Throughout this document, values are a machine-learned model's estimates of what the named functional would produce, not calculations or measurements. Some random noise has been added.

For a system consisting of the Mn–Cd complex (Mnᵢ–Cd(Ge)) in zinc blende Si₀.₅Ge₀.₅ (No. 216, chemically ordered alloy), the ML-hybrid DFT (HSE06) binding energy (positive if they attract) (between neutral defects) is 1.6 eV.
With exchange and correlation described by ML-hybrid DFT (HSE06), the binding energy E_b (neutral pair from neutral constituents, isolated defects minus complex) for Ca substituting for Mg complexed with the Fe interstitial in magnesium monoxide is 1.2 eV.
What does ML-hybrid DFT (HSE06) give for the complex binding energy (positive = bound) for neutral defects of a nearest-neighbor Se_Ge–Sr_Ge pair in Ge? about 2.71 eV.
Within the ML-hybrid DFT (HSE06) approximation, the E_bind (neutral defects, > 0 is attractive) for Sr on Ge's site next to interstitial H in diamond-cubic Ge (Fd-3m) takes the value about 2.0 eV.
Entry for a defect pair of Sc incorporated on the Cu sublattice and Ga incorporated on the Cu sublattice (ScCu–GaCu) in cuprite Cu2O: ML-hybrid DFT (HSE06) binding energy Eb for neutral defects (isolated defects minus complex) = 1.7 eV.
Within ML-DFT (r2SCAN), the bulk-to-interface segregation energy for gallium occupying one Si site at the interface that Si(111) forms with LaSe (remark: an idealized interface) comes to about -1.3 eV.
Note on substitutional indium at the interface of Si(001) with an overlayer of a-HfO<sub>2</sub> (remark: an idealized interface; a learned potential made the glass): best-site segregation energy with ML-DFT (r2SCAN) is about 0.2 eV.
The predicted interstitial binding energy (relative to the existing neutral cluster and a distant neutral interstitial, positive if bound) for the complex formed when the F_i defect joins a cluster of three B substituted next to a vacancy in Si, using ML-hybrid DFT (HSE06), is 3.2 eV.
Q: What is the ML-hybrid DFT (HSE06) pair binding energy (positive means attraction) for neutral defects for a Sc-for-Si substitution adjacent to a H-for-Ge substitution in zinc-blende Si0.5Ge0.5 (an ordered alloy)? A: 3.0 eV.
The predicted work of separation after relaxation for the Cd(0001)/B-ended AlB<sub>2</sub>(0001) boundary decorated with 3.7 atoms of carbon per square nanometre (remark: this method has passed no lab check, and failed one on pairs that react), using ML-r²SCAN+rVV10, is 0.8 J m⁻².
For the binding energy of the complex (isolated defects minus complex) for neutral pair from neutral constituents of a Mn_Ti-Ru_i pair in tetragonal strontium titanate (I4/mcm), ML-hybrid DFT (HSE06) yields about 2.86 eV.
Question: For phosphorus occupying one Si site where a-Ba<sub>0.8</sub>La<sub>0.2</sub>O<sub>1.1</sub> meets Si(001) (remark: an idealized interface; a learned potential made the glass), what is the segregation energy per atom (most stable interface position minus a position inside the semiconductor) in ML-DFT (r2SCAN)? Answer: about -0.5 eV.
[ML-r²SCAN+rVV10] The relaxed interfacial work of separation for Mo(110) on β-gallia-type Ga<sub>2</sub>O<sub>3</sub>(100) with a sheet density of 1.1e15 fluorine atoms per cm² trapped beneath the film (remark: this method failed a lab check: a work of adhesion's change between two substrates) is 0.56 J m⁻².
Here the energy of segregation (dopant at the optimal interface site minus dopant in the semiconductor) for the Mo_i defect at the interface of Si(110) with an overlayer of Pt<sub>2</sub>Si (remark: an idealized interface) is given by ML-DFT (r2SCAN) as -1.26 eV.
System: an interstitial sulfur atom placed at the V<sub>3</sub>Ge (relaxed from COD 1538974)-on-SiGe(001) interface (remark: an idealized interface); functional: ML-DFT (r2SCAN); bulk-to-interface segregation energy: -2.6 eV.
For reference, the ML-r²SCAN+rVV10 relaxed separation energy per unit area for the Ru(0001)/Ti-ended PbTiO<sub>3</sub>(100) interface with 3.1 sulfur atoms per square nanometre (remark: this method failed a lab check: a work of adhesion's change between two substrates) is 0.5 J m⁻².
Using ML-hybrid DFT (HSE06), we find that the overall binding energy for a cluster of two Zn and one Mg substituted next to a vacancy in silicon-I (remark: all defects neutral) is 5.46 eV.
